Learned estimates of DFT results.

Compound, Space group, Functional, Result
TiAgTe4, C2/c, ML-r2SCAN+rVV10, volume 28.0 Å3/atom
PdFe6VZr15, I4mm, ML-r2SCAN, unscreened Drude ħω_p 2.55 eV
Bi4Sc6C3, P2_1/c, ML-r2SCAN+rVV10, mean interband ε″ (800–2500 nm) 19.8
NbCsO2F2, P2_1/c, ML-r2SCAN, volume 17.7 Å3/atom
Ba2H4O, P2_1/m, ML-r2SCAN+U shifted to the HSE06 gap, index of refraction along c at a wavelength of 589 nm 1.89
AgTlGe2Te4, P4_2/m, ML-r2SCAN+rVV10, elastic constant C13 17 GPa
LiAlOF3, Pbam, ML-r2SCAN+U, vibrational free energy at 600 K -26 meV atom⁻¹
R-3m CdCN2 (11-20) covered by Fm-3m Ag (111), -, ML-r2SCAN+rVV10, interface dipole Δ 0.39 eV